According to ML-HSE06, zinc manganese fluoride (ZnMn₂F₆) (P4₂/mnm) has an energy of formation of -2.79 eV per atom.
According to ML-r²SCAN, MoTi₅Sc₄CN₈ (I4̄m2) has an energy of formation of -1.79 eV per atom.
According to ML-r²SCAN, calcium rhodium hydride (Ca₄RhH₁₂) (Im3̄m) has an energy of formation of -0.52 eV per atom.
At the ML-r2SCAN+rVV10 level, KBiP2S7 (P21/c) shows an energy of formation of -0.61 eV per atom.